According to ML-r2SCAN+rVV10 with HSE06 band edges, CuAu(101) on ZrO2(111) (baddeleyite structure) has an n-SBH of 1.57 eV. According to an ML model of a learned potential, non-crystalline strontium silicon titanium oxynitride (Si/(Sr+Si+Ti) = 0.32, Ti/(Sr+Si+Ti) = 0.17, N/(N+O) = 0.22) has a density of 3.87 g/cm^3. According to ML-HSE06, a substitutional Cl impurity at the O site (ClO) in 1:2 ordered perovskite Ba3MgNb2O9 (remark: further charges may be stable) has a (0/+1) charge transition level above the VBM of 3.89 eV. According to ML-r2SCAN, Zn4Co2Sn3Rh3 (R-3m) has a shear modulus of 53 GPa. At the ML-r2SCAN+rVV10 level, Cs7Cd2As3Au6Se4S12 (Cm) shows a m_h of 2.24 m₀. According to ML-r2SCAN+U, a (11-20)-oriented BaRaMg2Zn2F12 surface (P-31m) has an ionization energy of 8.00 eV. According to ML-r2SCAN+rVV10 with HSE06 band edges, monolayer WSSe (Se side down) on TiTe2 (remark: this method failed a lab check) has an n-SBH of 1.63 eV. At the ML-r2SCAN level, the (211) surface of Nb3MgC (Pm-3m) shows a surface formation energy of 2.32 J/m2.